ML estimates for possibly hypothetical materials (not simulated directly).

Calculations on Gd5Y3O12 [I212121, #24] with ML-r2SCAN and HSE06 yield an ionic part of the relative permittivity of 10.0.

With ML-r2SCAN and HSE06, we obtain for BaAl2Cr4O16 [P-1, #2] an ionic part of the relative permittivity of 5.4.

With ML-r²SCAN, we obtain for Rb2LiVS4 [I-42m] an ionic part of the relative permittivity of 3.25.

With ML-r²SCAN, we obtain for Sr2Ge2S3 [C2/m, #12] an ionic part of the relative permittivity of 6.8.

Calculations on ZnFe4O5 [Immm, #71] with ML-r2SCAN+U and HSE06 yield an ionic part of the relative permittivity of 12.6.

With ML-r²SCAN, we obtain for Ca9Cd3AsPN6 [Pmma, #51] an ionic part of the relative permittivity of 12.3.

With ML-r²SCAN, we obtain for Na2BaTa2O7 [I4/mmm] an ionic part of the relative permittivity of 54.

Calculations on Mg4MnSe5 [Cm] with ML-r2SCAN and PBEsol+U yield an ionic part of the relative permittivity of 2.50.